Neural-network predictions for real and hypothetical materials.

ML-DFT-r2SCAN predicts that Ra2Te3 (P-1) has a bulk modulus B_0 of 23.1 GPa. ML-r²SCAN+rVV10 gives a neutral Tl monovacancy in Tl2CuVS4 (Fddd) (μ_Tl at the Tl-rich limit) a formation energy E_f of 1.54 eV. an ML model of a dielectric-dependent hybrid+SOC predicts that a β-AlGaO3/β-Ga1.25Al0.75O3 heterostructure, coherently strained to (010)-oriented β-In0.25Ga1.75O3 (remark: this method failed a lab check) has an E_c(β-Al0.75Ga1.25O3) - E_c(β-AlGaO3) of -0.29 eV. ML-r²SCAN+D3 gives Si0.09As0.18S0.73 glass (remark: a learned potential made the glass) a ΔE_form of -0.17 eV atom⁻¹. ML-DFT-r2SCAN predicts that ScPd5Ga(001) (P4/mmm) has a surface energy σ of 1.53 J/m2. ML-G0W0 with spin-orbit coupling predicts that MgSc2S4 (Imma) has an estimated VBM–CBM gap of 2.86 eV. ML-r²SCAN+rVV10 gives Si10H12N8I2Al (C2/c) an effective mass of a hole (m*_h) of 4.5 mₑ. ML-r²SCAN+rVV10 gives W0.46Al0.37La0.17O2.19 glass (remark: a learned potential made the glass) a density of 5.32 g/cm3. ML-DFT-r2SCAN gives the crystalline HfAlN2/Al2O3 interface (remark: a learned potential made the glass; this method failed a lab check) an effective work function of 3.44 eV. ML-r²SCAN+rVV10 predicts that CsYS2 (R-3m) has a m_e* of 0.49 mₑ. ML-DFT-r2SCAN predicts that crystalline HfYN2 on amorphous HfO2 with 4.5 O/nm² between them (remark: a learned potential made the glass; this method failed a lab check) has an effective work function of 3.82 eV. ML-DFT-HSE06 gives SiAlYOxNy glass (Si:Al:Y = 70:24:6, O:N = 80:20) (remark: a learned potential made the glass) an estimated band gap (tail states included) of 4.83 eV.